Q: What does ML-DFT-r2SCAN give for the Ta/β-Ga2O3(001) interface?
A: The interfacial energy is -1.33 J/m2.

Q: What does ML-DFT-r2SCAN give for the TiIr3/In2AsP(001) interface?
A: The interfacial energy is 0.75 J/m2.